Estimates, from a fitted model

# ML-estimated χ [eV]; ML-estimated modulus of rigidity [GPa]
Ca3GeS5 2.79 23.5
Mn2MoF10 5.36 16.8
SiH4 0.87 3.09
zinc magnesium oxide (Zn0.82Mg0.18O) 4.17 44.7
yttrium indium nitride (Y3InN4) 2.36 102
SnP2H5CI3 3.81 5.4
zinc tin nitride (Zn0.24Sn1.76N2) 4.28 66
CH6NGeCl3 2.88 5.2
Ba3Er2(TaS4)4 (Pbcn) 4.04 27.4
Li4Ce2Mg3N6 1.84 72
ordered Rb0.5Na0.5Te2 3.28 7.9
CuPS2 3.89 29.4
intermetallic CsNi 1.88 4.97
cerium mercury sulfide (CeHg2S4) 4.20 20.1
Rb4Eu9F31 3.54 26.3
intermetallic CsAg 1.68 4.52
cesium potassium phosphide (CsK2P) 0.87 7.3
ZnSe0.9S0.1 (F-43m) 4.05 29.4
BaSiSeS2 2.15 14.3
Y2TiO5 2.07 68
SnH6NCl3O 2.80 7.8
BaCONCl 1.38 15.5
IrS1.5O0.5 (P42/mnm) 4.99 62
strontium cerium dysprosium sulfide (Sr2CeDyS5) 3.19 31.5